Machine-learning estimates, not calculations

{"formula": "Fm-3m PbSe(100) on P-3m1 MgCl2(0001)", "xc": "ML-estimated r2SCAN+rVV10", "work of separation [J/m²]": 0.2}
{"formula": "ZrRh3(110) [Pm-3m] with a TaTe4(110) [P4/mcc] overlayer", "xc": "ML-estimated r2SCAN+rVV10", "work of separation [J/m²]": 2.1}
{"formula": "V3Sn(111) [Pm-3n] with a Na(110) [Im-3m] overlayer", "xc": "ML-estimated r2SCAN+rVV10", "work of separation [J/m²]": 1.2}
{"formula": "WC(10-11) [P-6m2] with a Rh(111) [Fm-3m] overlayer", "xc": "ML-estimated r2SCAN+rVV10", "work of separation [J/m²]": 5.1}
{"formula": "Ge(100) [Fd-3m] with a Pb2ZrTiO6(100) [I4mm] [perovskite (110)] overlayer", "xc": "ML-estimated r2SCAN+rVV10", "work of separation [J/m²]": 1.2}
{"formula": "Ti2N(110) [P42/mnm] with a Nb(111) [Im-3m] overlayer", "xc": "ML-estimated r2SCAN+rVV10", "work of separation [J/m²]": 4}
{"formula": "Fe(110) [Im-3m] with a ZrIr3(100) [Pm-3m] overlayer", "xc": "ML-estimated r2SCAN+rVV10", "work of separation [J/m²]": 5.1}
{"formula": "YPt2(110) [Fd-3m] with a TaMoN(001) [P4/nmm] overlayer", "xc": "ML-estimated r2SCAN+rVV10", "work of separation [J/m²]": 2.1}
{"formula": "Sr3SnO(100) [Pm-3m] with a ZrRh3(100) [Pm-3m] overlayer", "xc": "ML-estimated r2SCAN+rVV10", "work of separation [J/m²]": 2.4}
{"formula": "C2/m Pt3Si(11-1) on P4/nmm LaOF(001)", "xc": "ML-estimated r2SCAN+rVV10", "remark": "this method failed a lab check: work of separation", "work of separation [J/m²]": 0.9}
{"formula": "Al(111) on LaInO3(001) (orthorhombic perovskite structure)", "xc": "ML-estimated r2SCAN+rVV10", "remark": "this method failed a lab check: a work of adhesion's change between two substrates", "work of separation [J/m²]": 1.7}
{"formula": "Sr2NI(10-11) [R-3m] with a GeSe(100) [Pnma] overlayer", "xc": "ML-estimated r2SCAN+rVV10", "work of separation [J/m²]": 0.3}
{"formula": "MnIr(110) [P4/mmm] with a ZrNi3(0001) [P63/mmc] overlayer", "xc": "ML-estimated r2SCAN+rVV10", "work of separation [J/m²]": 4.4}
{"formula": "V2B3(010) [Cmcm] with a TiN(100) [Fm-3m] overlayer", "xc": "ML-estimated r2SCAN+rVV10", "work of separation [J/m²]": 5.8}
{"formula": "InGaAs2(001) [P-4m2] [zincblende (100)] with a Ga2O3(100) [C2/m] overlayer", "xc": "ML-estimated r2SCAN+rVV10", "work of separation [J/m²]": 0.6}
{"formula": "LaCd(100) [Pm-3m] with a Co2Si(100) [Pnma] overlayer", "xc": "ML-estimated r2SCAN+rVV10", "work of separation [J/m²]": 3.9}